Estimates, from a fitted model

For each compound: ML-estimated bandgap [eV]; ML-estimated Debye θ [kelvin]; ML-estimated heat of formation [eV/atom]
Sb₀.₃Bi₁.₇Te₃ | 0.16 161 -0.15
Hf₀.₇Sn₀.₃TiO₄ | 3.39 536 -3.23
NbS₂IO₇ | 2.64 250 -1.67
BaAg₂Se₂ | 1.63 182 -1.03
RbP₀.₄₅V₀.₅₅PbO₄ | 3.10 230 -2.15
Ga0.61Cu0.635Ge0.38Se0.2S1.8 | 2.18 324 -0.65
Sr3As1.7P0.3 | 1.23 241 -1.24
CaCuSF | 3.23 380 -2.29
Cd0.1In0.95Te0.05As0.9 | 0.50 229 -0.27
Li₀.₉NdAg₀.₁S₂ | 2.58 311 -2.02
Si₀.₁₄Te₀.₀₆Pd₀.₈₆S₀.₉₄ | 1.02 248 -0.46
B₁₂O₀.₁S₀.₉ | 2.70 1219 -0.26
LiPS2O7 | 6.32 321 -1.82
I₀.₆Cl₀.₄ | 1.79 107 -0.20
Be₂.₉₇Cd₀.₀₃Sb₂ | 0.64 327 -0.03
Cs₂B₅.₆P₁.₄H₅O₁₄ | 6.82 322 -2.20
LiZr₀.₀₄Ti₀.₉₆Cu₃Te₄ | 1.35 202 -0.53
Tl2NbCuSe4 | 1.64 143 -0.57
Sb0.25Dy0.75I3 | 2.32 113 -1.17
Pd(BrO3)2 | 1.83 205 -0.12
Ca0.58Sn0.42Se | 1.28 244 -1.43
CoZn₁.₇₅Fe₀.₂₅O₃ | 2.92 436 -1.60
Tb₀.₀₅Yb₀.₉₅F₃ | 5.14 362 -4.21
Sr0.53Zn0.47O | 3.96 408 -2.44